Surrogate-model predictions for real and hypothetical materials (not simulated directly):

Q: What does ML-r2SCAN give for Mg<sub>6</sub>Ga<sub>3</sub>Sn<sub>11</sub>Ir<sub>6</sub> in R-3m, rhombohedral?
A: The T<sub>D</sub> is 247 K.

Task: estimate the ML-r²SCAN+rVV10 result for KBa<sub>2</sub>O in Cmme, orthorhombic.
Answer: minimum plasma frequency 1.55 eV